Estimates for ideal, clean interfaces

At the ML-r2SCAN+rVV10 level, Pm-3m PdCu3(110)/P6/mmm LaCu2(0001) shows a work per unit area to separate the interface into two free surfaces of 3.5 J/m^2.